La5Bi3(103) (I4/mcm) was studied in ML-r2SCAN+rVV10, where its vacuum work function equals 3.09 eV. Within ML-r2SCAN with HSE06 band edges, the ZrBi–6H-SiC(0001) interface (remark: this method failed a lab check) is found to have an electron barrier height of 0.92 eV. Within ML-DFT (r2SCAN), Al2In2Ga6Sn2O17 (P21/c) is found to have a Tr(κL)/3 of the isotopically pure material at 300 K (BTE, r2SCAN functional) of 2.45 W/m-K. Within ML-DFT (r2SCAN), TaNbIn4F (I4/mmm) is found to have a ρ(300 K) of 45.9 uOhm cm. Within ML-hybrid DFT (HSE06), K2Np2RuBr5Cl9 (P21/c) is found to have a predicted band gap of 2.19 eV. RaHfAs2 (P21/c) was studied in ML-r2SCAN+rVV10, where its Tr(κL)/3 of the isotopically pure material at 300 K (BTE, r2SCAN functional) equals 1.51 W/m-K. Within ML-r2SCAN+rVV10 with HSE06 band edges, P63/mmc Ti(0001) on P21/c NdCuS2(001) (remark: this method failed a lab check; 4f levels left out) is found to have an electron barrier height of 0.68 eV. Within ML-hybrid DFT (HSE06), Sr16Ti15NbO48 (Fm-3m) is found to have a predicted band gap of 0.00 eV. the ErAu2–InAlP2(110) interface was studied in ML-DFT (r2SCAN), where its areal energy density of the interface equals 0.35 J m⁻². Within an ML model of a learned potential, a-GaGeAsS (atomic ratio Ga:Ge:As:S = 8:15:22:55) is found to have a density of 3.17 g/cm3. Within ML-r2SCAN+rVV10, hexagonal MoSe2(0001) grown on cubic ZrC(100), coincidence cell 2 (remark: this method failed a lab check) is found to have a work of separation of 0.56 J m⁻². Within ML-DFT (r2SCAN), the (51-5) surface of Ba2Au6ZnSn (C2/m) is found to have a vacuum work function of 3.59 eV. Within ML-DFT (r2SCAN), Ba8BiSn2 (C2/m) is found to have an E_form of -0.62 eV/atom. Ba7EuZr2Hf6O24 (C2/c) was studied in ML-DFT (r2SCAN), where its modulus of rigidity equals 95 GPa. Within ML-DFT (r2SCAN), C4H7LiO6 (P-1) is found to have an electron effective mass of 6.4 m_0. Within ML-DFT (r2SCAN), PdTe2 on Ge(110) is found to have an areal energy density of the interface of 0.56 J m⁻².